Surrogate-model predictions

According to estimated HSE06 hybrid DFT, Te on O's site next to Ti on Hf's site in HfO2 (Pca21) has a binding energy Eb for EF = Ev + Eg/2 (positive if bound) of 1.06 eV. According to estimated HSE06 hybrid DFT, the Al_Si–Be_C complex in 4H-SiC has a binding energy Eb for Al_Si^0 + Be_C^+1 ⇌ (Al_Si-Be_C)^+1 (positive if bound) of 1.34 eV.